## Cu(111)/SiO<sub>2</sub>(101) (α-cristobalite structure) interface
ML-r²SCAN+rVV10 results
remark: this method failed a lab check
interfacial work of separation: 0.31 J/m^2

## Zr(0001)/Al<sub>2</sub>O<sub>3</sub>(0001) (corundum structure) interface
ML-r²SCAN+rVV10 results
remark: this method failed a lab check
interfacial work of separation: 1.96 J/m^2

## Pb(111) on TiSi(110) (FeB structure)
ML-r²SCAN+rVV10 results
remark: this method failed a lab check
interfacial work of separation: 1.21 J/m^2

## Ni(001) on Ta3N5(011) (pseudobrookite structure)
ML-r²SCAN+rVV10 results
remark: this method failed a lab check
interfacial work of separation: 2.35 J/m^2

## Pt(111)/Ti-ended TiB<sub>2</sub>(0001) (aluminium diboride structure) interface
ML-r²SCAN+rVV10 results
remark: this method failed a lab check
interfacial work of separation: 6.21 J/m^2

## Pd(001) on Hf-ended SrHfO3(010) (orthorhombic perovskite structure)
ML-r²SCAN+rVV10 results
remark: this method failed a lab check
interfacial work of separation: 1.53 J/m^2

## Sb(0001)/Zr-ended CaZrO<sub>3</sub>(010) (orthorhombic perovskite structure) interface
ML-r²SCAN+rVV10 results
remark: this method failed a lab check
interfacial work of separation: 0.43 J/m^2

## Ni(001)/NiSi<sub>2</sub>(111) (fluorite structure) interface
ML-r²SCAN+rVV10 results
remark: this method failed a lab check
interfacial work of separation: 4.01 J/m^2

## Cd(0001)/Ti-ended TiB<sub>2</sub>(0001) (aluminium diboride structure) interface
ML-r²SCAN+rVV10 results
remark: this method failed a lab check
interfacial work of separation: 3.02 J/m^2

## Fe(110)/LaPO<sub>4</sub>(001) (monazite structure) interface
ML-r²SCAN+rVV10 results
remark: this method failed a lab check
interfacial work of separation: 1.05 J/m^2

## Cu3Au(111) on TiAl-ended Ti3AlC(001) (antiperovskite structure)
ML-r²SCAN+rVV10 results
remark: this method failed a lab check
interfacial work of separation: 3.05 J/m^2

## Pd(001)/CaWO<sub>4</sub>(112) (scheelite structure) interface
ML-r²SCAN+rVV10 results
remark: this method failed a lab check
interfacial work of separation: 0.80 J/m^2

## Nb(110) on YF3(111) (β-YF3 structure)
ML-r²SCAN+rVV10 results
remark: this method failed a lab check
interfacial work of separation: 0.96 J/m^2

## Pd(001) on TiC(001) (rock salt structure)
ML-r²SCAN+rVV10 results
remark: this method failed a lab check
interfacial work of separation: 3.29 J/m^2

## Al3Sc(111) on Sc2O3(110) (bixbyite structure)
ML-r²SCAN+rVV10 results
remark: this method failed a lab check
interfacial work of separation: 1.14 J/m^2

## Cu(111)/LiTaO<sub>3</sub>(10−10) (lithium niobate structure) interface
ML-r²SCAN+rVV10 results
remark: this method failed a lab check
interfacial work of separation: 0.88 J/m^2

## Ca(001) on KTaO3(110) (cubic perovskite structure)
ML-r²SCAN+rVV10 results
remark: this method failed a lab check
interfacial work of separation: 1.64 J/m^2

## Mg(0001)/TaN-ended Ta<sub>2</sub>N(10−11) (ε-Fe2N structure) interface
ML-r²SCAN+rVV10 results
remark: this method failed a lab check
interfacial work of separation: 1.93 J/m^2

## Sr(111)/AlPO<sub>4</sub>(10−12) (berlinite structure) interface
ML-r²SCAN+rVV10 results
remark: this method failed a lab check
interfacial work of separation: 1.14 J/m^2

## NiAl(110)/KTaO<sub>3</sub>(110) (cubic perovskite structure) interface
ML-r²SCAN+rVV10 results
remark: this method failed a lab check
interfacial work of separation: 0.95 J/m^2

## Ca(001)/Ni<sub>2</sub>Si(100) (Co2Si structure) interface
ML-r²SCAN+rVV10 results
remark: this method failed a lab check
interfacial work of separation: 2.36 J/m^2

## Ru(0001)/LaScO<sub>3</sub>(001) (orthorhombic perovskite structure) interface
ML-r²SCAN+rVV10 results
remark: this method failed a lab check
interfacial work of separation: 1.72 J/m^2

## Mg(0001) on TiO2(100) (rutile structure)
ML-r²SCAN+rVV10 results
remark: this method failed a lab check
interfacial work of separation: 1.27 J/m^2

## Ta(110)/BaSO<sub>4</sub>(100) (baryte structure) interface
ML-r²SCAN+rVV10 results
remark: this method failed a lab check
interfacial work of separation: 0.87 J/m^2